Estimates, from a fitted model

For each compound: ML-estimated elastic constant C12 [GPa]; ML-estimated formation enthalpy [eV/atom]; ML-estimated atomic volume Ω [Å³]; ML-estimated melting point [K]; ML-estimated Debye temperature θ_D [kelvins]
CoH$_3$ 49 0.09 5.81 726 644
F$_6$SeSr$_4$ 38 -3.83 18.08 1660 335
Li$_{0.7}$K$_{0.3}$F 26 -3.14 11.69 1033 499
Ni$_2$In$_9$Li 43 -0.19 21.2 739 205
Cu$_{10}$VGdTi$_4$ 90 -0.13 14.20 1314 340
Ta$_{0.8}$W$_{0.2}$ 170 -0.04 17.56 3016 275
GaN0.97O0.03 (P63mc) 140 -0.76 11.45 2355 621
Fe8Ni21Pb7C12 120 0.10 11.89 1115 278
Ca$_2$RbP$_3$S$_{10}$ 17 -1.04 24.1 974 249
PdReGe (Fm-3m, no. 225) 180 -0.11 14.69 1471 260
CuLa 39 -0.15 24.4 972 170
LiMn3F13 12 -2.50 12.15 614 332
Pd$_2$Ti$_3$Ba$_5$Cl$_{26}$ 19 -2.07 26.9 734 187
ZrHoKSi$_2$O$_8$ 67 -3.40 13.97 1955 475
Ga$_{0.92}$Al$_{0.08}$Au (Pm-3m, no. 221) 90 -0.22 17.18 721 179
Au4La 100 -0.54 20.6 1490 153